Hf1 O7 Si2 V1 (space group C2, monoclinic) by ML-r2SCAN+U and HSE06 => largest thickness-shear coupling k² 1.1 %
Al3 Au15 La1 Ni2 Pd5 (space group P4/nmm, tetragonal) by ML-DFT-r2SCAN => ρλ along the worst axis 25.7 ×10⁻¹⁶ Ω m²
NiSi(001)/AlN(10-10) stack by ML-r2SCAN+rVV10 with HSE06 band edges (remark: this method failed a lab check) => hole Schottky barrier 3.08 eV
Hf2 In9 Y1 (space group R-3m, rhombohedral) by ML-DFT-r2SCAN => average speed of sound 1.94 km/s
BaCa4Se5 (space group C2/m), at 300 K by ML-r2SCAN+rVV10 => 50% quantile of the κ_L-weighted phonon frequency distribution 54.1 cm^-1
MgSnAs (space group P4/nmm) by ML-r2SCAN+rVV10 => interband ε_2 at 2 eV 10.0
YScNiCu (space group Amm2) by ML-DFT-r2SCAN => solar absorptance α_s (opaque) 38.5 %
Ca1 O14 P4 W2 (space group C2/c, monoclinic), at 300 K by ML-r2SCAN+U => median velocity of the phonons responsible for heat conduction 2.38 km/s